| formula | space group | functional | r2SCAN+SOC band gap [eV] |
|---|---|---|---|
| monoclinic Al2GaP3 | Cc | ML-r2SCAN+SOC | 1.8 |
| CsWHP2O9 | P21/c | ML-r2SCAN+SOC | 3.6 |
| tetragonal Cu4GeS2F4 | P4/mnc | ML-r2SCAN+SOC | 1.0 |
| CsSc3SiS7 | P63 | ML-r2SCAN+SOC | 2.2 |
| YAgOTe | Pcca | ML-r2SCAN+SOC | 1.6 |
| TeO3 | Cmcm | ML-r2SCAN+SOC | 1.5 |
| rhombohedral CaRaPo2 | R-3m | ML-r2SCAN+SOC | 0.9 |
| Ca2BeAs2 | Ibam | ML-r2SCAN+SOC | 1.0 |
| monoclinic ZnBaCsCl5 | C2/c | ML-r2SCAN+SOC | 5.3 |
| orthorhombic Ga2Ra2Se5 | Imma | ML-r2SCAN+SOC | 1.5 |
| trigonal YBaCsBr6 | P-31c | ML-r2SCAN+SOC | 4.9 |
| monoclinic Y5AcN6 | C2/m | ML-r2SCAN+SOC | 0.4 |
| C17H17BrN2O3 | P-1 | ML-r2SCAN+SOC | 2.7 |
| trigonal W8Se9S16 | P-3 | ML-r2SCAN+SOC | 1.0 |
| monoclinic CeBa3Na2Se6 | C2/m | ML-r2SCAN+SOC | 0.9 |
| triclinic TaSeO5 | P1 | ML-r2SCAN+SOC | 3.7 |
| Mg3CdCl8 | R-3m | ML-r2SCAN+SOC | 4.9 |
| hexagonal Hf2N2S | P6_3/mmc | ML-r2SCAN+SOC | 1.2 |
| SrGa2TiO6 | C2/c | ML-r2SCAN+SOC | 3.9 |
| Hf2N2Se | Immm | ML-r2SCAN+SOC | 2.2 |
| triclinic C16H14I2O2S | P-1 | ML-r2SCAN+SOC | 2.8 |
| rhombohedral PdZn3Sr3O8 | R-3m | ML-r2SCAN+SOC | 1.5 |
| monoclinic H16C9Se2O3 | P2_1 | ML-r2SCAN+SOC | 3.8 |
| tetragonal InAsO3 | P-42_1c | ML-r2SCAN+SOC | 3.0 |